# Learned estimates of DFT results for known or invented materials (not simulated directly)

monolayer Bi2Te3 on VS2
functional: ML-r2SCAN+rVV10 with HSE06 band edges
remark: this method failed a lab check
φBn: 0.26 eV

bilayer GaGeS
functional: ML-r2SCAN+rVV10
remark: this method failed a lab check
work of separation: 0.253 J/m^2

crystalline WZrC₂ gate on Al₂O₃
functional: ML-r2SCAN
remark: a learned potential made the glass
unrelaxed work of separation: 1.44 J/m^2

GdMg₉NO₁₇Sr₅ (P1̄)
functional: ML-HSE06
high-frequency dielectric constant: 3.30

Ca₅O₁₂W₃ (P6̄2m)
functional: ML-r2SCAN
formation energy from the elements: -2.79 eV/atom

Dy₂N₂O₂Zr(101̄0) slab (P3̄m1), from the bulk band edges
functional: ML-r2SCAN
remark: 4f levels left out
IP: 4.33 eV

ML PbI₂ contacted by Mo (110)
functional: ML-r2SCAN+rVV10 with HSE06 band edges
remark: this method failed a lab check
φBn: 1.05 eV

Nb₂GaSe₂ (1T polytype, 2 layers)
functional: ML-r2SCAN+rVV10
remark: this method failed a lab check
work of separation: 0.399 J/m^2

RhSb on ZnS(001)
functional: ML-r2SCAN
interfacial energy γ: 1.22 J/m^2

AgZn2InS4 (Pmn21)
functional: ML-r2SCAN+rVV10
remark: without LO-TO splitting
maximum zone-center phonon frequency (no LO-TO splitting): 343 1/cm

In₅Mg₅Sn₃ (P3̄1c), neutral tin vacancy, μ_Sn at the Sn-rich limit
functional: ML-r2SCAN
E_form: 0.28 eV

GaNbO₆Sr₂ (P6₃/m)
functional: ML-r2SCAN
high-frequency dielectric constant: 4.31